Approximate values from a learned model for materials that may not exist (not calculations).

| Compound | Space group | System | Functional | Remark | Result |
|---|---|---|---|---|---|
| Rh3Ir2 | R-3m, rhombohedral | - | ML-r2SCAN | - | ΔH_f -0.01 eV/atom |
| Sb4Se3S3 | Pmc21 | F on Se's site, in the growth that favours it most | ML-r²SCAN+rVV10 with HSE06 band edges | further charges may be stable | defect formation energy E^f for a mid-gap Fermi level 0.33 eV |
| Ru2VPb | Fm-3m | (221) surface | ML-r2SCAN | - | fluorine adsorption energy calculated with the r²SCAN functional -1.50 eV |
| MnGaGe | P4/nmm, tetragonal | manganese vacancy migration, path: the easiest | ML-r²SCAN on a learned potential's paths | - | migration energy ΔE_m 1.43 eV |
| bilayer CoPtP4 | - | - | ML-r²SCAN+rVV10 | this method failed a lab check | work of separation 0.547 J/m^2 |
| MgZrN2 | I41/amd, tetragonal | hydrogen interstitial | ML-r²SCAN with HSE06 band edges | further charges may be stable | (1+/0) defect level above the top of the valence band 1.60 eV |
| ML α-In2Se3 (octahedral In down) on a TiC(100) electrode | - | - | ML-r²SCAN+rVV10 | - | ideal work of separation (unrelaxed) 0.57 J/m^2 |
| AgLaSe4 | P4/nbm, tetragonal | - | ML-r²SCAN+rVV10 | - | hole effective mass m_p* 0.51 m₀ |
| Mo4InSn12 | Im-3, cubic | - | ML-r2SCAN | - | estimated band gap E_g 0.00 eV |
| glassy Si0.45Al0.39Mg0.16O1.65 | - | - | ML-r2SCAN | a learned potential made the glass | estimated bandgap with tail states 4.36 eV |
| Ba6Ag9I6Br9F5 | Pmmm, orthorhombic | - | ML-r²SCAN+rVV10 | - | K_0 34.8 GPa |
| Rb3BO | P-3m1, trigonal | (0001) face | ML-r2SCAN | - | surface energy γ 0.08 J/m^2 |